Estimates from a network trained on simulations for real and hypothetical materials

ML-r2SCAN+rVV10 predicts that C6H6GdCl4N3 (P-1) has a distance to the next valence band of 0.028 eV.
ML-r2SCAN+rVV10 gives Os(0001) on a Mo-ended Mo3Si(001) (A15 structure) substrate (remark: this method failed a lab check) a work of adhesion (at most twice the metal's surface energy) of 4.59 J/m².
ML-r2SCAN+U gives Fe3Mn2Cs2F15 (#2) a vibrational free energy (50 K) of 45.0 meV/atom.
ML-HSE06 gives IrBiSr3O6 (#167) a reflectance below the gap of 0.143.
ML-r2SCAN gives LiRa3TaO6 (R-3c) a vibrational free energy (50 K) of 45.4 meV/atom.
ML-HSE06 predicts that SrHg2Se3 (Immm) has a reflectance below the gap of 0.229.
ML-r2SCAN predicts that Al2Zn3Ni3 (#189) has a cohesive energy of 3.51 eV/atom.
ML-r2SCAN predicts that Al6Fe6Y (#71) has a lowest plasma frequency of 2.44 eV.
ML-r2SCAN predicts that Ir2TiZrSb2 (#6) has a cohesive energy with spin-orbit coupling of 5.67 eV/atom.
ML-HSE06 gives In3Ta3O12B2 (#189) a birefringence of 0.042.
ML-r2SCAN predicts that Mg3V4SbRu3 (#69) has a log moment slope with log volume of 3.18.
ML-r2SCAN+rVV10 predicts that AlInMgSe4 (#82) has a highest longitudinal phonon frequency at gamma of 388 cm-1.
ML-r2SCAN+rVV10 predicts that MoSn2O7 (#2) (at 300 K) has a four phonon percent of heat carrying phonons scattering of 5.72.
ML-r2SCAN gives La3Ti5Al4Fe6Re4Ge6 (Amm2) a wavelength (dip in reflectance) of 506 nm.
ML-r2SCAN predicts that YRu4Te12 (Im-3) has a resistivity times mean free path of 46.5 ×10⁻¹⁶ Ω m².
ML-r2SCAN gives NaSr3Be3B3O9F4 (#160) a strongest infrared line of 1262 cm-1.